Estimates from a network trained on simulations for possibly hypothetical materials (not first-principles results).

[ML-RPBE] (107)-oriented Sr3Ag4Ge4 surface (No. 71): adsorption energy of H by RPBE = -0.1 eV
[ML-RPBE] (001)-oriented KNi6Se2 surface (No. 123): adsorption energy of OH by RPBE = 0.0 eV
[ML-DFT (r2SCAN)] (112)-oriented PbSc2O2 surface (No. 139): adsorption energy of F by r2SCAN = -2.4 eV
[an ML model of the study of adsorption in HSE06+D4 (starting from r2SCAN's structures)] (013)-oriented Ti2Sn3Ge4P2O23 surface (No. 3): adsorption energy of F by HSE06+D4 = 0.8 eV
[ML-RPBE] Au2Bi3 (R-3m), (10-11) surface: adsorption energy of N2 by RPBE = 1.8 eV
[an ML model of the study of adsorption in HSE06+D4 (starting from r2SCAN's structures)] AgAlSiS4 (I-4), (100) surface: adsorption energy of S by HSE06+D4 = 0.3 eV
[ML-DFT (r2SCAN)] (211)-oriented Ti2Pd5Cu surface (No. 139): adsorption energy of H2O by r2SCAN = -0.9 eV
[ML-DFT (r2SCAN)] (0001)-oriented KScO2 surface (No. 166): adsorption energy of NH3 by r2SCAN = -0.7 eV
[ML-DFT (r2SCAN)] (11-23)-oriented PdTi8As4Te8 surface (No. 160): adsorption energy of O by r2SCAN = -0.8 eV
[ML-RPBE] CaZnCrAu11 (Fm-3m), (111) surface: adsorption energy of OH by RPBE = -0.3 eV
[ML-DFT (r2SCAN)] (010)-oriented TaPd2Se4 surface (No. 55): adsorption energy of S by r2SCAN = 0.7 eV
[an ML model of the study of adsorption in HSE06 (starting from r2SCAN's structures)] (1-10)-oriented YMo6Se4S4 surface (No. 1): adsorption energy of CO by HSE06 = -1.2 eV
[ML-RPBE] Pd3Ta21Ag2Au10 (Pmmm), (100) surface: adsorption energy of O by RPBE = -2.1 eV
[ML-DFT (r2SCAN)] (101)-oriented Ti3Al3Sn2Ge surface (No. 47): adsorption energy of H by r2SCAN = -0.6 eV
[ML-RPBE] AgRuO4 (I-4), (100) surface: adsorption energy of C by RPBE = 3.9 eV
[ML-DFT (r2SCAN)] (10-2)-oriented Hf4Zn2Al5 surface (No. 13): adsorption energy of O by r2SCAN = -2.8 eV